Rough figures, taken from calculations and perturbed at random

approximate DFT-HSE06 run on monoclinic HfO2 [P21/c], N on O's site next to Sc on Hf's site finished: (+1/−2) thermodynamic transition level above the valence band edge = 2.28 eV